Estimates for ideal, clean interfaces

When orthorhombic NiGe (001)/orthorhombic AlInN2 (110) [wurtzite (10-10)] is calculated with ML-r2SCAN+rVV10 (remark: this method failed a lab check: work of separation), the W_sep is 2.59 J m-2.
When hexagonal LiO (11-20)/cubic K2Pt (110) is calculated with ML-r2SCAN+rVV10, the W_sep is 1.09 J m-2.
When bcc Na (110)/orthorhombic OsP2 (010) is calculated with ML-r2SCAN+rVV10 (remark: this method failed a lab check: work of separation), the W_sep is 1.41 J m-2.
We ran ML-r2SCAN+rVV10 on I41/amd Sn(110) on P21/m ZrTe3(001) and found that its W_sep is 0.53 J m-2.